Estimates from a network trained on simulations for known or invented materials (not simulated directly)

ML-r2SCAN+rVV10 run on MnP-type PtSi (011) with a Sb (0001) overlayer (remark: this method failed a lab check) finished: work of separation = 0.92 J m-2
ML-r2SCAN+U run on RbLa7Ga16O32 (P2) finished: shear modulus = 48.8 GPa
ML-HSE06 + SOC run on ZnSe0.4375Te0.5625/Cd0.3125Mg0.6875Se heterostructure, (001) orientation, at the in-plane lattice constant of InP (remark: this method failed a lab check) finished: CBO (Cd0.3125Mg0.6875Se relative to ZnSe0.4375Te0.5625) = -0.35 eV
ML-r2SCAN+rVV10 run on (001)-oriented Ca3Pt4Ga7 surface (C2/m) finished: γ_surf = 1.20 J m-2
ML-DFT (r2SCAN) run on Nd2O3 (R-3) finished: static k value = 14.8
an ML model of a learned potential run on non-crystalline (Al2O3)0.277(SiO2)0.54(La2O3)0.117(Y2O3)0.066 finished: density ρ = 3.51 g/cm^3
ML-DFT (r2SCAN) run on SnTaSe2 (P63/mmc) finished: plasma frequency ωp = 4.09 eV
ML-hybrid DFT (HSE06) run on Li4Ta3NbO12 (R3), Nb-site Ti (Ti_Nb) (remark: further charges may be stable) finished: ε(0/−) − Ev = 1.08 eV
ML-r2SCAN and r2SCAN+rVV10 run on Rb4PbBr6 (R-3c) finished: static k value = 6.9
ML-r2SCAN+rVV10 run on KTbS2 (0001) [R-3m] on a SmSI (0001) [R-3m] substrate (remark: this method failed a lab check) finished: work of separation = 0.18 J m-2
ML-DFT (r2SCAN) run on Ca3La9CuO17 (I212121) finished: electronic part of the relative permittivity (εel) = 4.18
ML-r2SCAN with HSE06 band edges run on Pd5B2 on Ge(110) (remark: this method failed a lab check) finished: n-type Schottky barrier = 0.60 eV